Machine-learning estimates, not calculations

Formula & Space group & System & Method & Result \\
\hline
4H-SiC & - & extra, interstitial Be atom beside As replacing a Si atom & ML-predicted HSE06 & stabilization energy of the pair in As_Si(+1) + Be_i(+2) → As_Si–Be_i(+3) -1.09 eV \\
wurtzite GaN & - & C_Ga-Mn_i pair & ML-predicted HSE06 & fixed-charge binding energy for C_Ga(+1) + Mn_i(+2) → C_Ga–Mn_i(+3) 0.81 eV \\
theta-Al2O3 & - & Ta substituting for Al and Si substituting for Al on neighbouring sites & ML-estimated HSE06 & binding energy for Si_Al(-1) + Ta_Al(0) → Si_Al–Ta_Al(-1) 1.18 eV \\
monoclinic HfO2 & - & Te-on-O substitution and an extra N atom between lattice sites on neighbouring sites & ML-estimated HSE06 & Fermi-level-dependent binding energy at the conduction band's bottom 0.27 eV \\
rutile SnO2 & - & Al substituting for Sn next to I substituting for O & surrogate HSE06 & binding energy (positive if they attract) (Fermi level at the valence band's top) 2.11 eV \\
β-Ga2O3 & - & As_Ga-S_O complex & surrogate HSE06 & pair binding energy at total charge +6 -2.03 eV \\
α-quartz SiO2 & P3221 & oxygen interstitial beside a lithium interstitial & estimated HSE06 & binding energy (Fermi level at mid-gap) 2.14 eV \\
MgO & Fm-3m & Fe on Mg's site next to Fe on Mg's site & ML-HSE06 & binding energy for E_F pinned at the valence band's top -1.34 eV \\
hexagonal La2O3 & - & nearest-neighbour pair of a single Ge atom replacing La and interstitial Co & ML-predicted HSE06 & pair binding energy (Ge_La(-3) + Co_i(-1) → Ge_La–Co_i(-4)) 1.05 eV \\
zinc-blende GaAs & F-43m & Li at a Ga site beside Ag at a Ga site & ML-HSE06 & binding energy (positive if they attract) (Ag_Ga(-1) + Li_Ga(-1) → Ag_Ga–Li_Ga(-2)) 0.2 eV \\
bixbyite In2O3 & - & iron interstitial beside nitrogen on the oxygen site & ML-predicted HSE06 & binding energy of the complex formed via N_O(+3) + Fe_i(+2) → N_O–Fe_i(+5) -1.45 eV \\
wurtzite ZnO & P63mc & In occupying one Zn site as a nearest neighbour of Lu at a site normally held by Zn & ML-HSE06 & E_B (neutral) -0.46 eV \\
zinc-blende GaP & F-43m & Mn in place of one Ga atom next to Te in place of one P atom & ML-predicted HSE06 & binding energy of the +1 complex 0.39 eV \\
crystalline InGaZnO4, with Ga and Zn ordered in rows & - & As on In's site next to a vacancy of Ga & surrogate HSE06 & fixed-charge binding energy (q = -1) 2.11 eV \\
bulk hexagonal BN & - & C substituting for B paired with Ga on the B sublattice at nearest-neighbour distance & estimated HSE06 & neutral-state association energy 0.33 eV \\
zircon, ZrSiO4 & - & nearest-neighbour configuration of N occupying one O site and one N atom in place of a host O atom & ML-HSE06 & binding energy (positive if they attract) (N_O(-1) + N_O(-1) → N_O–N_O(-2)) -0.36 eV \\
wurtzite AlN & P63mc & substitutional carbon on the nitrogen sublattice paired with a lutetium atom occupying an aluminum site & ML-estimated HSE06 & binding energy of the neutral pair 0.5 eV \\
anatase (TiO2) & - & Ca substituting for Ti directly beside interstitial Co & surrogate HSE06 & binding energy (positive if they attract) (Ca_Ti(-2) + Co_i(+3) → Ca_Ti–Co_i(+1)) 0.82 eV \\
ZnTe & F-43m & Be atom at an interstitial site next to an extra, interstitial H atom & ML-HSE06 & complex binding energy with E_F at the conduction band's bottom 0.48 eV \\
monoclinic ZrO2 & - & Mn atom at an interstitial site beside Nb replacing a Zr atom & surrogate HSE06 & binding energy (positive if they attract) (Nb_Zr(-1) + Mn_i(0) → Nb_Zr–Mn_i(-1)) 0.45 eV \\
bulk 2H-MoS2 & - & substitutional Re on the Mo sublattice paired with Ti in place of one Mo atom & surrogate HSE06 & binding energy (positive if they attract) (Fermi level at the conduction band's bottom) 0.41 eV \\
Hf0.5Zr0.5O2 in hafnia's polar orthorhombic form, with Hf and Zr in alternate (001) planes & - & Ge replacing a Hf atom next to a Sc atom occupying a Hf site & ML-predicted HSE06 & binding energy associated with Ge_Hf(0) + Sc_Hf(-1) → Ge_Hf–Sc_Hf(-1) 0.11 eV \\
zinc-blende SiGe & F-43m & Zn on Ge's site next to interstitial vanadium (V, which isn't a vacancy), an ordered alloy & ML-estimated HSE06 & association energy (energy cost of separating the pair) for $\mathrm{Zn_{Ge}}^{2-}$ + $\mathrm{vanadium_{i}}^{2+}$ + h⁺ -> ($\mathrm{Zn_{Ge}}$-$\mathrm{vanadium_{i}}$)$^{+}$ 1.69 eV \\
germanium & - & Ca on Ge's site next to interstitial O & ML-estimated HSE06 & defect-pair binding energy for Ca_Ge(0) + O_i(0) → Ca_Ge–O_i(0) 1.03 eV \\
zinc-blende AlAs & - & nearest-neighbor pair of a Ni_i interstitial and substitutional La on the Al sublattice & estimated HSE06 & binding energy for all-neutral constituents 0.19 eV \\
diamond (C) & - & complex of Pd on the C sublattice and one C atom in an interstitial position at nearest-neighbour separation & ML-estimated HSE06 & binding energy in the neutral charge state 4.24 eV \\
ZB InP & - & Hf replacing an In atom paired with P at an In site & ML-HSE06 & binding energy (positive if they attract) (Fermi level at the conduction band's bottom) 0.27 eV \\
CuAu-I ordered InGaAs2 & P-4m2 & Cd substituting for In and the Cl interstitial side by side, an ordered alloy & ML-HSE06 & equilibrium binding energy at mid-gap 0.54 eV \\
silicon & - & Al_Si-V_Si pair & surrogate HSE06 & binding energy with pair and constituents neutral 1.76 eV \\
cubic Y2O3 & - & nearest-neighbour pair of one P atom in place of a host Y atom and Li substituting for Y & estimated HSE06 & association energy for Li_Y(-2) + P_Y(0) → Li_Y–P_Y(-2) 0.54 eV \\
bulk 2H-WS2 & - & As_W-C_S complex & surrogate HSE06 & energy lowering upon pairing, As_W(-1) + C_S(-1) → As_W–C_S(-2) -0.53 eV \\